Calculated results with some random noise added

We ran approximate HSE06 on Ti at a site normally held by Hf immediately neighbouring one O atom in an interstitial position in HfO2 in Pca21 and found that its neutral-state association energy is 0.34 eV.
When Hf on Zr's site next to interstitial O in monoclinic ZrO2 is calculated with approximate HSE06, the binding energy (positive if they attract) (Hf_Zr(0) + O_i(0) → Hf_Zr–O_i(0)) is 0.01 eV.
When a Hf atom occupying an Al site next to a vacancy on the N site in wurtzite AlN is calculated with approximate HSE06, the binding energy in the neutral charge state is 2.37 eV.
When a nearest-neighbor pair of Y at an Al site and C in place of one O atom in α-Al2O3 is calculated with approximate HSE06, the neutral binding energy is 0.28 eV.
We ran approximate HSE06 on Ge in place of one Si atom next to substitutional N on the Si sublattice in diamond cubic Si in Fd-3m and found that its binding energy (positive if they attract) (Ge_Si(0) + N_Si(0) → Ge_Si–N_Si(0)) is 0.51 eV.
We ran approximate HSE06 on an Al atom occupying a Si site next to B replacing a C atom in 4H-SiC and found that its binding energy (positive if they attract) (Al_Si(0) + B_C(+1) + 3 h⁺ → Al_Si–B_C(+4)) is 1.54 eV.
When a complex of the nitrogen vacancy and a silicon vacancy in Si2N2O in Cmc21 is calculated with approximate HSE06 (remark: v_N–v_Si(-1) can rearrange into a lower defect; v_N–v_Si can rearrange into a lower defect; v_N can rearrange into a lower defect; the host may rearrange around v_Si(-2); v_Si can rearrange into a lower defect), the energy gain upon v_N(+1) + v_Si(-2) → v_N–v_Si(-1) is 5.23 eV.
We ran approximate HSE06 on S in place of one Ge atom paired with Sn at a Ge site in diamond-cubic Ge in Fd-3m and found that its complex binding energy, S_Ge(0) + Sn_Ge(0) → S_Ge–Sn_Ge(0) is 0.07 eV.
We ran approximate HSE06 on In replacing a Zn atom next to Sn on the Zn site in B4 ZnO and found that its binding energy (positive if they attract) (In_Zn(+1) + Sn_Zn(+1) + e⁻ → In_Zn–Sn_Zn(+1)) is 0.25 eV.
When the nitrogen vacancy beside indium in place of one gallium atom in wurtzite GaN in P63mc is calculated with approximate HSE06, the binding energy of the +1 complex is 1.2 eV.
We ran approximate HSE06 on the first-neighbour pair formed by substitutional S on the C site and Be occupying one C site in cubic diamond (C) and found that its binding energy (Fermi level at the valence band's top) is 2.81 eV.
We ran approximate HSE06 on Li occupying one Mg site in the first coordination shell of H at an interstitial site in MgO in Fm-3m and found that its complex binding energy, Li_Mg(-1) + H_i(-1) → Li_Mg–H_i(-2) is -0.1 eV.
We ran approximate HSE06 on the 1NN complex of Si on the Ga sublattice with a vacant In site in CuAu-I ordered InGaAs2 (an ordered alloy) (remark: Si_Ga–v_In(-1) can rearrange into a lower defect; Si_Ga–v_In can rearrange into a lower defect; v_In can rearrange into a lower defect) and found that its pair binding energy (Si_Ga(+1) + v_In(-2) → Si_Ga–v_In(-1)) is 0.46 eV.
We ran approximate HSE06 on the Al_Si-V_N complex in β-Si3N4 and found that its pair binding energy at total charge +2 is 2.36 eV.
When Se on S's site next to Ti on Mo's site in bulk 2H-MoS2 is calculated with approximate HSE06, the binding energy (positive if they attract) (Se_S(0) + Ti_Mo(0) → Se_S–Ti_Mo(0)) is 0.32 eV.
We ran approximate HSE06 on Sc on Hf's site next to Ta on Hf's site in HfZrO4 in Pc (an ordered alloy) (remark: some electrons of Sc_Hf–Ta_Hf(-4) may be the host's own; some electrons of Ta_Hf(-3) may be the host's own) and found that its binding energy (attraction positive) for Sc_Hf(-1) + Ta_Hf(-3) → Sc_Hf–Ta_Hf(-4) is -0.68 eV.
When a complex of carbon in place of one phosphorus atom and silicon on the indium site in zinc-blende InP in F-43m is calculated with approximate HSE06, the binding energy, neutral complex from neutral partners is 1.47 eV.
We ran approximate HSE06 on a complex of Ca substituting for Ga and a Cl_O substitution in beta-Ga2O3 in C2/m and found that its energy gain upon Ca_Ga(+1) + Cl_O(+1) → Ca_Ga–Cl_O(+2) is 0 eV.
We ran approximate HSE06 on the nearest-neighbour pair of one Zn atom in place of a host Ga atom and S at a site normally held by As in zinc-blende GaAs and found that its association energy for S_As(+1) + Zn_Ga(-1) → S_As–Zn_Ga(0) is 0.83 eV.
We ran approximate HSE06 on one P atom in place of a host Si atom adjacent to the Si monovacancy in α-quartz SiO2 (remark: P_Si–v_Si(-3) may not be converged; v_Si(-4) may not be converged) and found that its binding energy of the complex formed via P_Si(+1) + v_Si(-4) → P_Si–v_Si(-3) is 4.17 eV.
When the Ga-on-In substitution as a nearest neighbour of substitutional Ga on the In site in bixbyite In2O3 in Ia-3 is calculated with approximate HSE06, the binding energy for E_F pinned at the conduction band's bottom is -0.25 eV.
We ran approximate HSE06 on the Ge_Y-V_Y pair in cubic Y2O3 in Ia-3 (remark: the host may rearrange around Ge_Y–v_Y(+1)) and found that its binding energy (attraction positive) for Ge_Y(+1) + v_Y(0) → Ge_Y–v_Y(+1) is 0.87 eV.
We ran approximate HSE06 on the La_Ca-La_Ca pair in α-CaF2 and found that its binding energy associated with La_Ca(0) + La_Ca(+1) → La_Ca–La_Ca(+1) is 0.08 eV.
We ran approximate HSE06 on a nearest-neighbor pair of a vacant oxygen site and fluorine at an oxygen site in rhombohedral LaAlO3 and found that its E_B (neutral) is -0.39 eV.
When the Mg-on-Ga substitution and S at a site normally held by P side by side in zinc-blende GaP is calculated with approximate HSE06, the binding energy in the neutral charge state is 2.84 eV.
When substitutional Si on the Sc sublattice paired with a V_Sc vacancy in C-type Sc2O3 is calculated with approximate HSE06, the binding energy (positive if they attract) (Si_Sc(+1) + v_Sc(-3) → Si_Sc–v_Sc(-2)) is 1.39 eV.